Estimates for ideal, clean interfaces

Crystal; Functional; Remark; Ideal work of separation [J m⁻²]
Nb4AlC3 (0001)/LaSn3 (110); ML-r²SCAN+rVV10; -; 2.8
Mo (110)/SnO2 (100); ML-r²SCAN+rVV10; this method failed a lab check: work of separation; 3.4
PaAs (100)/CdZnTe2 (001) [zincblende (100)]; ML-r²SCAN+rVV10; this method failed a lab check: work of separation; 0.7
CoSi (110)/In (101); ML-r²SCAN+rVV10; -; 1.6
LaSb (100)/Ti2N (111); ML-r²SCAN+rVV10; -; 2
SiO2 (001) [I-42d]/ScTaO4 (010); ML-r²SCAN+rVV10; -; 2.4
NbAs (101)/TaSe3 (001); ML-r²SCAN+rVV10; -; 1.3
BiI3 (0001)/BaCu4S3 (010); ML-r²SCAN+rVV10; -; 0.3
ErMg (100)/HfW2 (110); ML-r²SCAN+rVV10; -; 3.7
LaZn5 (0001)/NdCd (110); ML-r²SCAN+rVV10; -; 2.3
I-4 ZnAl2Te4(100) on Pa-3 RuSe2(100); ML-r²SCAN+rVV10; -; 0.6
Pt (100)/NiB (111); ML-r²SCAN+rVV10; -; 4.3
Mo2GaC (0001)/ZnSe (111)B; ML-r²SCAN+rVV10; this method failed a lab check: work of separation; 2.7
Fm-3m Ag(110) on Cmcm CaAg(001); ML-r²SCAN+rVV10; -; 1.9
Rh2P (111)/TiSb2 (101); ML-r²SCAN+rVV10; -; 2.3
Pm-3m SrMg(110) on Fm-3m Pd(110); ML-r²SCAN+rVV10; -; 3.3
Fd-3m ScNi2(100) on I4/mcm Mo5Si3(100); ML-r²SCAN+rVV10; -; 4.3